Estimates from a network trained on simulations for possibly hypothetical materials (not simulated directly).

Task: estimate the ML-r2SCAN, quasi-harmonic to first order result for Pt4GaSi (P4/mmm, no. 123).
Answer: mean linear thermal expansion coefficient at 300 K from r2SCAN 9.2 ppm/°C